Calculated results with some random noise added

| Formula | Case | Functional | Remark | Binding energy (positive if they attract) (F_i(-1) + F_i(-1) → F_i–F_i(-2)) [eV] |
|---|---|---|---|---|
| alpha-quartz SiO2 | F–F defect pair (F_i–F_i) | approximate HSE06 | F_i can rearrange into a lower defect | 0.15 |